# Machine-learning estimates for materials that may not exist (not calculations)

ML-r2SCAN meta-GGA gives Ge2 Mg1 O7 Ra2 (P-421m) a polaron binding energy E_pol (electron) of 111 meV.
ML-r2SCAN meta-GGA gives BeAl2Sb6Mo2O23 (C2/m) a polaron binding energy E_pol (electron) of 149 meV.
ML-r2SCAN meta-GGA gives Ge4 O10 Pb1 (Pnnm) a polaron binding energy E_pol (electron) of 80 meV.
ML-r2SCAN meta-GGA predicts that O5 Sb1 Sc1 Sr1 (C2/c) has a polaron binding energy E_pol (electron) of 140 meV.
ML-r2SCAN meta-GGA predicts that Ca1 O2 Zn1 (Pna21) has a polaron binding energy E_pol (electron) of 102 meV.
ML-r2SCAN+rVV10 and r2SCAN gives MgCl2 (P42/nmc) a polaron binding energy E_pol (electron) of 84 meV.
ML-r2SCAN meta-GGA gives BaAg2SiS4 (I222) a polaron binding energy E_pol (electron) of 30 meV.
ML-r2SCAN meta-GGA predicts that Ba4 O6 Pd1 (R-3c) has a polaron binding energy E_pol (electron) of 214 meV.